Estimates, from a fitted model

Columns: ML-estimated Debye temperature θ_D [K]; ML-estimated mean atomic volume [Å^3]; ML-estimated hardness [GPa]
MgOs2, 310 15.7 8.3
Ti3InCN (P63/mmc, hexagonal), 560 12.9 4.83
Ir0.9Sb0.84Se0.3S0.7, 320 18.6 11.2
Be2ZnSb2, 310 19.5 3.92
La3Pd20Sb6, 220 18.1 3.35
Sr2NiO3, 440 14.4 6.6
Si2Br5N, 130 31 1.09
CeSnHg, 190 27 1.82
CeO3, 380 13.2 6.5
In3CoSi3, 330 19.0 5.5
Li2V2Sb2O, 270 16.0 4.06
Na2CuO2, 410 12.8 3.62
CCr6Ni6, 480 11.1 8.1
Rb2Re3S6, 190 24 2.42
BaFeSb, 200 29 3.02
La3Pt20As6, 210 17.3 3.54
HfPd2Ge, 210 16.0 3.66
P4/nmm NdMnTe, 220 26 2.67
Ba2YRhO6, 420 14.6 9.7
Zr2Ni0.86Fe0.14, 220 18.5 6.0
Al1.01Co0.495P0.198Ni0.297, 530 13.0 9.6
Ce2Dy3Si3Te6Se3, 200 28 2.36
YbCuSb, 240 22 3.47
Zr0.2Ti0.8, 320 18.7 2.69
Lu2CoSi8, 450 16.3 9.0
Zr2Ni0.24Fe0.76, 250 18.9 5.2
Be1.6Zn0.4SiO4, 810 9.3 12.7
Ir3Pd, 380 14.2 1.63
Ba0.5Eu0.5AgSb, 190 29 2.30
LaNbNi5As13, 360 17.2 8.2
AgSn2As2, 200 24 2.07
Ca6Ge3H4O14, 430 12.8 4.82